1. Ge–In0.25Al0.3125Ga0.4375As0.75P0.25 heterointerface, strained to GaAs (110): ML-HSE06 with spin–orbit coupling (remark: this method failed a lab check) CBM of In0.25Al0.3125Ga0.4375As0.75P0.25 relative to Ge 0.23 eV
2. indium silicon zinc oxide glass (Si/(In+Si+Zn) = 0.29, Zn/(In+Si+Zn) = 0.11): ML-r2SCAN+rVV10 (remark: a learned potential made the glass) energy of formation from the elements -2.15 eV atom⁻¹
3. Sr9Cu2Zn4O14 [C2/m], lithium dopant on a strontium site: ML-r2SCAN with HSE06 band edges (remark: further charges may be stable) (0/1-) thermodynamic transition level above the valence band edge 1.14 eV
4. amorphous Hf39In32Al29 oxide: ML-r2SCAN (remark: a learned potential made the glass) ε(0) 15.2
5. Cu4Se3 [P63/m]: ML-r2SCAN+rVV10 B0 62 GPa
6. BaSi6 on N-terminated diamond(001): ML-r2SCAN with HSE06 band edges (remark: this method failed a lab check) electron barrier height 3.11 eV
7. Zr [P63/mmc], dilute Ir solute: ML-r2SCAN heat of solution with respect to the pure elemental solute -0.59 eV
8. zirconium tantalum aluminum oxide glass (Ta/(Zr+Ta+Al) = 0.29, Al/(Zr+Ta+Al) = 0.16): ML-r2SCAN (remark: a learned potential made the glass) ε(0) 19.8